Crystal  Space group  System  Theory  Energy to exchange two nearby atoms [eV]
Hg3In4S  R-3m  In and Hg on each other's sites, charge: 0  ML-DFT (r2SCAN)  0.1
Ag1 Cd2 In1 Se4  #121  Ag–Cd antisite pair, charge: 0  ML-r²SCAN+rVV10  0.2
alpha-Al$_{4}$SiC$_{4}$  -  Al–Si antisite pair, charge: 0  ML-DFT (r2SCAN)  -0.7
Hf5 In3 N3  #160  In–N antisite pair, charge: 0  ML-DFT (r2SCAN)  4.3
O8 S2 Te1  #2  S–Te antisite pair, charge: 0  ML-DFT (r2SCAN)  2.8
Hf1 O8 S2  #141  Hf–S antisite pair, charge: 0  ML-DFT (r2SCAN)  5.5
Ge1 N1 Sc3  #221  Ge–Sc antisite pair, charge: 0  ML-DFT (r2SCAN)  5.7
Co1 Ga1 Nd3 S7  #173  Ga–Co antisite pair, charge: 0  ML-DFT (r2SCAN)  1.0
C3 N1 Ta4  #221  C–N antisite pair, charge: 0  ML-DFT (r2SCAN)  -0.3
Ga2 Zr3  #127  Ga–Zr antisite pair, charge: 0  ML-DFT (r2SCAN)  3.0
C4 La1 Th3  #8  La–C antisite pair, charge: 0  ML-DFT (r2SCAN)  4.9
Mo12 W1  #204  Mo–W antisite pair, charge: 0  ML-DFT (r2SCAN)  -0.1
CrFe3Rh4  P4/mmm  Rh and Fe on each other's sites, charge: 0  ML-DFT (r2SCAN)  0.2
Al4 Hf5  #193  Al–Hf antisite pair, charge: 0  ML-DFT (r2SCAN)  1.5
Au3 O1 Ti4  #13  O–Au antisite pair, charge: 0  ML-DFT (r2SCAN)  2.2
P2 Te1 Th3  #194  P–Th antisite pair, charge: 0  ML-DFT (r2SCAN)  6.7